Machine-learning estimates, not calculations

m-ZrO₂, pair made of a hafnium-on-zirconium substitution and a manganese interstitial defect; ML-predicted HSE; binding energy (positive if they attract) (Hf_Zr(0) + Mn_i(+2) → Hf_Zr–Mn_i(+2)): 0.05 eV
baddeleyite-type HfO₂, pair made of antisite hafnium on the oxygen sublattice and an yttrium-on-hafnium substitution; estimated HSE; binding energy (positive if they attract) (Hf_O(+4) + Y_Hf(-1) → Hf_O–Y_Hf(+3)): 1.37 eV
alpha-Al₂O₃ [R3̄c, No. 167], pair made of a carbon-on-aluminum substitution and a carbon interstitial defect; ML-estimated HSE; binding energy (positive if they attract) (C_Al(-1) + C_i(-2) → C_Al–C_i(-3)): 4.52 eV
SiC [P6₃mc, No. 186], indium diffusing interstitially, 4H, charge state -1; ML-predicted r²SCAN; migration barrier: 2.04 eV
GaN, pair made of a carbon-on-gallium substitution and a lithium interstitial defect; ML-HSE; binding energy (positive if they attract) (Fermi level at the valence band's top): 0.16 eV